# Surrogate-model predictions (not first-principles results)

Q: What does ML-r2SCAN+rVV10 with HSE06 band edges give for an Au(001) coating on spinel-structured MgAl2O4(001)?
A: The E_c − E_F at the interface is 3.78 eV.

Q: What does ML-r2SCAN+rVV10 with HSE06 band edges give for a Nb(110) coating on Ga2O3(100) (β-gallia type)?
A: The E_c − E_F at the interface is 0.16 eV.

Q: What does ML-r2SCAN+rVV10 with HSE06 band edges give for CuPd(110) on Al2O3(0001) (corundum structure)?
A: The E_c − E_F at the interface is 5.45 eV.

Q: What does ML-r2SCAN+rVV10 with HSE06 band edges give for an Al(001) coating on wurtzite-structured ZnO(10−10)?
A: The E_c − E_F at the interface is -0.40 eV.

Q: What does ML-r2SCAN+rVV10 with HSE06 band edges give for a Rh(001) coating on fluorite-structured CaF2(111)?
A: The E_c − E_F at the interface is 4.17 eV.

Q: What does ML-r2SCAN+rVV10 with HSE06 band edges give for a Cu(111) coating on scheelite-structured LiYF4(112)?
A: The E_c − E_F at the interface is 4.26 eV.

Task: estimate the ML-r2SCAN+rVV10 with HSE06 band edges result for an Ag(001) coating on ilmenite-structured MgTiO3(0001).
Answer: E_c − E_F at the interface 2.10 eV

Q: What does ML-r2SCAN+rVV10 with HSE06 band edges give for Os(0001) on BeAl2O4(100) (olivine structure)?
A: The E_c − E_F at the interface is 5.38 eV.

Q: What does ML-r2SCAN+rVV10 with HSE06 band edges give for Zn(0001) on YF3(001) (β-YF3 structure)?
A: The E_c − E_F at the interface is 4.16 eV.

Task: estimate the ML-r2SCAN+rVV10 with HSE06 band edges result for Ti(0001) on BN(0001) (layered boron nitride structure).
Answer: E_c − E_F at the interface 2.60 eV

Task: estimate the ML-r2SCAN+rVV10 with HSE06 band edges result for Pt(111) on Ca-ended CaTiO3(010) (orthorhombic perovskite structure).
Answer: E_c − E_F at the interface 1.74 eV

Q: What does ML-r2SCAN+rVV10 with HSE06 band edges give for a CuAu(101) coating on spinel-structured MgAl2O4(001)?
A: The E_c − E_F at the interface is 3.62 eV.